Neural-network predictions for known or invented materials (not first-principles results)

At the ML-r2SCAN+U level, orthorhombic NiCu8Ca7O16 (space group #38) (remark: without LO-TO splitting) shows a maximum zone-center phonon frequency (no LO-TO splitting) of 658 cm^-1. At the ML-r2SCAN level, amorphous Co70B12Nb18 (remark: a learned potential made the glass; the modulus is about 15% above a fully relaxed glass's) shows an E-modulus of 168 GPa. According to ML-HSE06+D3, cubic Mg32GeC15 (space group #229) has a high-frequency relative permittivity of 9.7. At the ML-r2SCAN with hybrid band edges level, amorphous Hf0.6N0.4O2.2 on Si (remark: a learned potential made the glass; this method failed a lab check) shows an electron tunneling barrier of 1.05 eV. According to ML-r2SCAN+rVV10, the Pnnm Pd2B(010)/R-3m MgCN2(01-12) interface (remark: this method failed a lab check) has a work per unit area to separate the interface into two free surfaces of 0.71 J m-2. At the ML-r2SCAN with HSE06 band edges level, TiPdGe on AlN(0001) (remark: this method failed a lab check) shows an n-type Schottky barrier height of 2.82 eV. At the ML-r2SCAN level, monoclinic RhMg11In (space group #12) shows a bulk modulus K of 47.6 GPa. At the ML-r2SCAN+rVV10 level, trigonal AlSn2Pb3Te6 (space group #164) shows a G of 22.1 GPa. According to ML-r2SCAN, Zn3Tl on amorphous HfO2 with 2 O/nm² between them (remark: a learned potential made the glass; this method failed a lab check) has a WF_eff of 4.30 eV. At the ML model of the study of adsorption in HSE06 (starting from r2SCAN's structures) level, a (013) slab of orthorhombic AlCdLi2 (space group #51) shows a HSE06-calculated hydrogen adsorption energy ΔE_H of -0.34 eV. According to ML-r2SCAN, amorphous Al58Mg26Sc16 oxide (remark: a learned potential made the glass) has a predicted bandgap with tail states of 4.01 eV. At the ML-r2SCAN+rVV10 level, amorphous Si76C21Co3 oxide (remark: a learned potential made the glass) shows a ΔE_form of -2.82 eV/atom. At the ML-r2SCAN level, a dilute Nb dopant in cubic iridium (Ir) (space group #225) shows an impurity solution energy relative to its pure element of -2.17 eV. According to an ML model of a learned potential, glassy Se63Ga11Sb10S9Ge7 has a density ρ of 4.42 g/cm3. At the ML-r2SCAN level, LiSbO3 (space group R-3) (remark: without LO-TO splitting) shows a maximum zone-center phonon frequency (no LO-TO splitting) of 678 cm^-1. At the ML-r2SCAN with HSE06 band edges level, a Sn_Sr center in monoclinic PtSnSrO4 (space group #15) (remark: further charges may be stable) shows a (0/-1) charge transition level above the VBM of 2.21 eV. At the ML-r2SCAN level, orthorhombic Cu2IrSc3 (space group #65) shows a bare plasma frequency ωpl of 4.43 eV. At the ML-HSE06 level, glassy Ta2O5-Al2O3-SiO2 (molar ratio 40.3:21:38.7) (remark: a learned potential made the glass) shows a predicted bandgap with tail states of 4.83 eV. At the ML-DD-RSH-CAM level, Al on Si's site in AgCuHgSiS4 (space group I-4) (remark: further charges may be stable) shows a (0/-1) charge transition level above the VBM of 0.57 eV. According to ML-r2SCAN+rVV10, the R-3c AlF3(01-12)/I-42d CuGaSe2(110) interface (remark: this method failed a lab check) has a work per unit area to separate the interface into two free surfaces of 0.40 J m-2. According to ML-r2SCAN and r2SCAN+rVV10, monoclinic Al3SiAgTe4P2Se8 (space group #4) has a high-frequency relative permittivity of 6.90. At the ML-r2SCAN+rVV10 level, amorphous Se49Sn31Zn12Ge8 oxide (remark: a learned potential made the glass) shows an E-modulus of 57 GPa. According to ML-r2SCAN, Sr5Ti2N6 (space group C2/c) has a hole effective mass mp* of 3.5 m_e. According to ML-r2SCAN, orthorhombic WSr2O4 (space group #64) has a G of 60 GPa. At the ML-r2SCAN+rVV10 level, W(110) on In2O3(110) (bixbyite structure) (remark: this method failed a lab check) shows a reversible work per unit area to separate the interface into two free surfaces of 2.63 J m-2. At the ML-r2SCAN level, tetragonal Sn4Ga12Li9Rb3Se32 (space group #81) (remark: without LO-TO splitting) shows a maximum zone-center phonon frequency (no LO-TO splitting) of 363 cm^-1. According to ML-r2SCAN+rVV10 with HSE06 band edges, K(110)/In2O3(11−20) (corundum structure) has an n-type Schottky barrier height of -0.74 eV. At the ML-r2SCAN+rVV10 with HSE06 band edges level, Zn on Hg's site in HgZn3Te4 (space group Pmn21) (in the growth that favours it most) (remark: further charges may be stable) shows a defect formation energy E^f for a mid-gap Fermi level of 0.00 eV. At the ML-r2SCAN+rVV10 level, the (13-3) surface of TlSbO2 (space group Cc) shows a valence band maximum below the vacuum level of 5.03 eV. According to ML-r2SCAN with HSE06 band edges, a N_Se center in enargite-type copper selenophosphate (remark: further charges may be stable) has a (0/-1) charge transition level above the VBM of 0.03 eV. At the ML-HSE06 level, a Cr_Zn center in tetragonal ZnSr2Ge2O7 (space group #113) (remark: further charges may be stable) shows a (0/-1) charge transition level above the VBM of 4.97 eV. According to ML-HSE06, a (100) slab of monoclinic Sr2CuP2O8 (space group #12) (from the bulk band edges) has a valence band maximum below the vacuum level of 7.75 eV.